Estimated by a model fitted to DFT

## orthorhombic NiGe (001) on top of TiO2 (112) (I4_1/amd)
ML-predicted r2SCAN+rVV10 results
remark: this method failed a lab check: work of separation
work of separation: 0.72 J/m²